A fitted model's guesses for materials that may not exist (not simulated directly).

Ni (111)/W₂C (111) stack by ML-r²SCAN+rVV10 (remark: this method failed a lab check) → interfacial work of separation 3.96 J m-2
Pb (111)/CdF₂ (110) stack by ML-r²SCAN+rVV10 (remark: this method failed a lab check) → interfacial work of separation 0.71 J m-2
Hf (0001)/LiTaO₃ (11−20) stack by ML-r²SCAN+rVV10 (remark: this method failed a lab check) → interfacial work of separation 2.69 J m-2
Cu₃Au (111)/Ta₂C (01−12) stack by ML-r²SCAN+rVV10 (remark: this method failed a lab check) → interfacial work of separation 3.36 J m-2
Ag (111)/Mo-terminated Mo₂B (001) stack by ML-r²SCAN+rVV10 (remark: this method failed a lab check) → interfacial work of separation 3.07 J m-2
Al (111)/Mo₂N (101) stack by ML-r²SCAN+rVV10 (remark: this method failed a lab check) → interfacial work of separation 3.15 J m-2
Mo (110)/KCl (001) stack by ML-r²SCAN+rVV10 (remark: this method failed a lab check) → interfacial work of separation 0.43 J m-2
Ir (001)/BeO (10−10) stack by ML-r²SCAN+rVV10 (remark: this method failed a lab check) → interfacial work of separation 1.03 J m-2
Cu3Au(111) on Nb2C(0001) (anti-CdI2 structure) by ML-r²SCAN+rVV10 (remark: this method failed a lab check) → interfacial work of separation 4.07 J m-2
TiAl (101)/C49-type TiSi₂ (010) stack by ML-r²SCAN+rVV10 (remark: this method failed a lab check) → interfacial work of separation 3.38 J m-2
Cr (110)/Ti-terminated TiB₂ (0001) stack by ML-r²SCAN+rVV10 (remark: this method failed a lab check) → interfacial work of separation 4.75 J m-2
Pb (001)/diamond-type C (111) stack by ML-r²SCAN+rVV10 (remark: this method failed a lab check) → interfacial work of separation 0.43 J m-2
Na(110) on ZnO(10−10) (wurtzite structure) by ML-r²SCAN+rVV10 (remark: this method failed a lab check) → interfacial work of separation 1.04 J m-2
Pd (111)/baddeleyite-type HfO₂ (−111) stack by ML-r²SCAN+rVV10 (remark: this method failed a lab check) → interfacial work of separation 1.32 J m-2
In (101)/Ti-terminated Ti₂GaC (0001) stack by ML-r²SCAN+rVV10 (remark: this method failed a lab check) → interfacial work of separation 3.16 J m-2
Cr (110)/SrO (110) stack by ML-r²SCAN+rVV10 (remark: this method failed a lab check) → interfacial work of separation 1.84 J m-2
Cu (111)/NbC (001) stack by ML-r²SCAN+rVV10 (remark: this method failed a lab check) → interfacial work of separation 2.38 J m-2
Ga (010)/Ti-terminated Ti₅Si₃ (0001) stack by ML-r²SCAN+rVV10 (remark: this method failed a lab check) → interfacial work of separation 2.73 J m-2
Cd (0001)/Zr-terminated SrZrO₃ (010) stack by ML-r²SCAN+rVV10 (remark: this method failed a lab check) → interfacial work of separation 0.67 J m-2
La (001)/Ni₂Si (100) stack by ML-r²SCAN+rVV10 (remark: this method failed a lab check) → interfacial work of separation 3.16 J m-2
Cu (111)/SrMoO₄ (001) stack by ML-r²SCAN+rVV10 (remark: this method failed a lab check) → interfacial work of separation 0.60 J m-2
Fe (110)/β-gallia-type Ga₂O₃ (100) stack by ML-r²SCAN+rVV10 (remark: this method failed a lab check) → interfacial work of separation 1.25 J m-2
NiAl (110)/KCl (001) stack by ML-r²SCAN+rVV10 (remark: this method failed a lab check) → interfacial work of separation 0.26 J m-2
Nb (110)/YPO₄ (100) stack by ML-r²SCAN+rVV10 (remark: this method failed a lab check) → interfacial work of separation 1.08 J m-2